{"formula": "NiAsO3", "sg": "R-3", "case": "neutral O vacancy, O-rich", "xc": "ML-r2SCAN+U", "formation energy [eV]": 3.20}
{"formula": "BiGa3S6", "sg": "P21/m, no. 11", "case": "neutral Ga-site vacancy, Ga-rich", "xc": "ML-r2SCAN+rVV10", "formation energy [eV]": 3.57}
{"formula": "AsNa3S4", "sg": "Pmn21, no. 31", "case": "neutral S-site vacancy, S-rich", "xc": "ML-r2SCAN meta-GGA", "formation energy [eV]": 0.90}
{"formula": "N2NbTi", "sg": "P4/mmm, no. 123", "case": "neutral N-site vacancy, N-rich", "xc": "ML-r2SCAN+rVV10", "formation energy [eV]": 1.91}
{"formula": "Bi2Mn2Y", "sg": "I4/mmm, no. 139", "case": "neutral Mn-site vacancy, Mn-rich", "xc": "ML-r2SCAN meta-GGA", "formation energy [eV]": -0.03}
{"formula": "CF2NiS3Sr", "sg": "Pbcm, no. 57", "case": "neutral C-site vacancy, C-rich", "xc": "ML-r2SCAN meta-GGA", "formation energy [eV]": 1.05}
{"formula": "AlB2CoIr5", "sg": "P4/mmm, no. 123", "case": "neutral Al-site vacancy, Al-rich", "xc": "ML-r2SCAN meta-GGA", "formation energy [eV]": 3.28}
{"formula": "C8SiTi7", "sg": "Fm-3m, no. 225", "case": "neutral Si-site vacancy, Si-rich", "xc": "ML-r2SCAN meta-GGA", "formation energy [eV]": 3.69}
{"formula": "FeVP", "sg": "Pnma", "case": "neutral P vacancy, P-rich", "xc": "ML-r2SCAN meta-GGA", "formation energy [eV]": 4.19}
{"formula": "NiSeS3", "sg": "R-3", "case": "neutral S vacancy, S-rich", "xc": "ML-r2SCAN+rVV10", "formation energy [eV]": 0.95}
{"formula": "CaNdNiO4", "sg": "I4mm, no. 107", "case": "neutral O-site vacancy, O-rich", "xc": "ML-r2SCAN meta-GGA", "formation energy [eV]": 1.88}
{"formula": "CuO3Ru", "sg": "P21/c, no. 14", "case": "neutral O-site vacancy, O-rich", "xc": "ML-r2SCAN meta-GGA", "formation energy [eV]": 3.14}
{"formula": "Gd3O6Pd", "sg": "P-1, no. 2", "case": "neutral Gd-site vacancy, Gd-rich", "xc": "ML-r2SCAN meta-GGA", "formation energy [eV]": 11.59}
{"formula": "AcGdO8V2", "sg": "I-4m2, no. 119", "case": "neutral O-site vacancy, O-rich", "xc": "ML-r2SCAN meta-GGA", "formation energy [eV]": 5.70}
{"formula": "AlNi8Sc3", "sg": "R3m, no. 160", "case": "neutral Al-site vacancy, Al-rich", "xc": "ML-r2SCAN meta-GGA", "formation energy [eV]": 2.22}
{"formula": "Ga7Li2", "sg": "Cm, no. 8", "case": "neutral Li-site vacancy, Li-rich", "xc": "ML-r2SCAN meta-GGA", "formation energy [eV]": 0.95}